Surrogate-model predictions

We ran ML-predicted r²SCAN+rVV10 on P4132 Ta3Al2C(110) on P-3m1 Zr5Te6(11-20) and found that its work of separation is 2.5 J/m^2.
We ran ML-predicted r²SCAN+rVV10 on PbSe(100) [Fm-3m] on CuInTe2(001) [I-42d] and found that its work of separation is 0.3 J/m^2.
When HfGe2(010) [Cmcm] on ZnGa2O4(100) [Fd-3m] is calculated with ML-predicted r²SCAN+rVV10 (remark: this method failed a lab check: work of separation), the work of separation is 2.8 J/m^2.
When CsPbCl3(110) [Pm-3m] on Ca3WO6(010) [P2_1/c] is calculated with ML-predicted r²SCAN+rVV10, the work of separation is 1.1 J/m^2.
We ran ML-predicted r²SCAN+rVV10 on SrSn(111) [Cmcm] on AlP(110) [F-43m] (remark: this method failed a lab check: work of separation) and found that its work of separation is 1 J/m^2.
When CuAl(10-1) [C2/m] on TiH2(101) [I4/mmm] is calculated with ML-predicted r²SCAN+rVV10, the work of separation is 1.9 J/m^2.
When Pm-3m TiIr3(111) on Fd-3m Si(100) is calculated with ML-predicted r²SCAN+rVV10 (remark: this method failed a lab check: work of separation), the work of separation is 3.8 J/m^2.
When Ba2ZrS4(001) [I4/mmm] on Ca2ZnN2(001) [I4/mmm] is calculated with ML-predicted r²SCAN+rVV10, the work of separation is 0.6 J/m^2.
We ran ML-predicted r²SCAN+rVV10 on Y2C3(110) [I-43d] on SrP(10-10) [P-62m] (remark: this method failed a lab check: work of separation) and found that its work of separation is 1.7 J/m^2.
We ran ML-predicted r²SCAN+rVV10 on the graphite-type C(0001)/Ag(001) interface (remark: this method failed its lab check) and found that its work of separation is 0.5 J/m^2.
When Ru5Si3(010) [Pbam] on HfB2(0001) [P6/mmm] is calculated with ML-predicted r²SCAN+rVV10, the work of separation is 5.5 J/m^2.
When P63/mmc Ti(10-10) on P4/nmm BiOI(001) is calculated with ML-predicted r²SCAN+rVV10 (remark: this method failed a lab check: work of separation), the work of separation is 1 J/m^2.
When the TiC(001)/Cu(111) interface is calculated with ML-predicted r²SCAN+rVV10 (remark: this method has passed no lab check, and failed one on pairs that react), the work of separation is 2.4 J/m^2.
When W(110) [Im-3m] on ScNbO4(110) [P2/c] is calculated with ML-predicted r²SCAN+rVV10 (remark: this method failed a lab check: work of separation), the work of separation is 1.5 J/m^2.
When Pt2Si(100) [I4/mmm] on Si3Ge(110) [P-4m2] [diamond structure (100)] is calculated with ML-predicted r²SCAN+rVV10 (remark: this method failed a lab check: work of separation), the work of separation is 2.6 J/m^2.
We ran ML-predicted r²SCAN+rVV10 on Ru(10-11) [P6_3/mmc] on CoSn(20-21) [P6/mmm] and found that its work of separation is 4.1 J/m^2.
We ran ML-predicted r²SCAN+rVV10 on GaF3(10-14) [R-3c] on BAs(110) [F-43m] and found that its work of separation is 2 J/m^2.
When NdGa2(0001) [P6/mmm] on Cu2GeTe3(101) [Imm2] is calculated with ML-predicted r²SCAN+rVV10, the work of separation is 2.3 J/m^2.
We ran ML-predicted r²SCAN+rVV10 on Fm-3m Pt(100) on I-42d ZnCN2(100) (remark: this method failed a lab check: work of separation) and found that its work of separation is 0.9 J/m^2.
We ran ML-predicted r²SCAN+rVV10 on TaSi2(0001) [P6_422] on ThTe(111) [Pm-3m] and found that its work of separation is 2.6 J/m^2.
When Pm-3m VTc(111) on Pbca HfO2(010) is calculated with ML-predicted r²SCAN+rVV10 (remark: this method failed a lab check: work of separation), the work of separation is 2.6 J/m^2.
We ran ML-predicted r²SCAN+rVV10 on R-3m LiPb(11-20) on I4/mmm Pt2Si(100) and found that its work of separation is 1.9 J/m^2.
When SiO2(01-11) [P3_221] on AgInSe2(110) [I-42d] is calculated with ML-predicted r²SCAN+rVV10, the work of separation is 0.9 J/m^2.
We ran ML-predicted r²SCAN+rVV10 on AgYTe2(001) [P-42_1m] on Ag2SiO3(001) [P2_12_12_1] and found that its work of separation is 1.3 J/m^2.